crystal	symmetry	functional	E_vac − EF [eV]
AlVPd2 (10-1) surface	C2/m, no. 12	ML-DFT-r2SCAN	4.4
SnAg2Li (10-10) surface	P63/mmc, no. 194	ML-DFT-r2SCAN	3.6
CoCeGe (001) surface	P4/nmm, no. 129	ML-DFT-r2SCAN	2.1
RhHoGe (100) surface	Pnma, no. 62	ML-DFT-r2SCAN	2.7